nickel tungstate (NiWO$_{4}$) in P$\bar{1}$, #2, vacancy-mediated Ni self-diffusion, ion charge: 2, path: the easiest; ML-HSE06 on a learned potential's paths; migration barrier 1.75 eV
VB/InGaP$_{2}$ (001) interface; ML-r2SCAN with HSE06 band edges (remark: this method failed a lab check); electron barrier 0.80 eV
Ca$_{7}$Mg$_{5}$Si$_{6}$C$_{6}$O$_{36}$ in C2/c, #15; ML-r²SCAN; energy of formation -2.75 eV/atom
silver tantalum niobium telluride (Ag$_{2}$TaNbTe$_{5}$) in C2/m, #12; ML-r2SCAN+rVV10; shear modulus 19.5 GPa
a-GaTeS (atomic ratio Ga:Te:S = 57:18:25); ML-r2SCAN+rVV10 (remark: a learned potential made the glass); Young's modulus 53 GPa
Ba2CuNdO4 in P4/mmm; ML-r2SCAN0; electronic permittivity 3.76
barium erbium fluoride (BaErF$_{5}$) in C2/c, #15; ML-r2SCAN+rVV10; shear modulus 34.7 GPa
calcium rhenium nitride (CaReN$_{3}$) in C2/c, #15, (1 1 0) surface plane; ML-r²SCAN; ionization energy 5.41 eV
a-BaLaS (atomic ratio Ba:La:S = 42:4:54); ML-r2SCAN+rVV10 (remark: a learned potential made the glass); density 4.77 g/cm³
Zr$_{5}$Pb$_{3}$/O-terminated diamond (100) interface; ML-r2SCAN with HSE06 band edges (remark: this method failed a lab check); electron barrier 3.05 eV
Ce-Lu-Zn compound Ce$_{3}$LuZn$_{4}$ in P$\bar{4}$2m, #111; ML-r²SCAN; estimated band gap 0.00 eV
strontium zinc platinum oxide (Sr$_{3}$ZnPtO$_{6}$) in R$\bar{3}$c, #167, Zn vacancy (V$_{Zn}$); ML-DD-RSH-CAM (remark: further charges may be stable); transition level above valence band (0/-1) 1.50 eV
Ba6OTe3S2 in P-1; ML-r2SCAN+rVV10; hole mass 1.19 m_e
SeSr in R3m, #160; ML-r²SCAN; bulk modulus 44.0 GPa
SrLaZnSbO$_{6}$ in P2$_{1}$, #4, substitutional C on the O site (C$_{O}$); ML-HSE06 (remark: further charges may be stable); transition level above valence band (0/-1) 3.06 eV
Al$_{2}$Si$_{2}$O$_{7}$ in C2/c, #15, substitutional Cr on the Al site (Cr$_{Al}$); ML-HSE06 (remark: further charges may be stable); transition level above valence band (+1/0) 1.79 eV
hexagonal WS$_{2}$ (0001) with a rock-salt PaN (100) overlayer; ML-r2SCAN+rVV10 with HSE06 band edges (remark: this method failed a lab check); electron barrier 0.44 eV
Hf$_{3}$Ti$_{2}$Mn$_{3}$Co$_{2}$Si$_{5}$ in C2, #5, neutral Mn vacancy (V$_{Mn}$), μ_Mn at the Mn-rich limit; ML-r²SCAN; defect formation energy 1.15 eV
Mg$_{2}$Zn$_{2}$PBr$_{5}$ in P2$_{1}$/m, #11, (1 0 0) surface plane; ML-r2SCAN+D4; surface energy 0.22 J/m2
thulium aluminum silicide (TmAlSi) in Pnma, #62; ML-r²SCAN; shear modulus 66 GPa
NaGeO$_{3}$ in R$\bar{3}$, #148; ML-r²SCAN; shear modulus 45.1 GPa
ErNi₄P₂ in P4₂/mnm, (211) surface; ML-r²SCAN; surface energy 1.68 J/m2
amorphous Si50Sr32Mg9Zr9 oxide; ML-r²SCAN (remark: a learned potential made the glass); formation energy -3.14 eV/atom
a-Nb$_{23.8}$Al$_{6.7}$O$_{69.5}$; ML-r2SCAN+rVV10 (remark: a learned potential made the glass); formation energy -2.90 eV/atom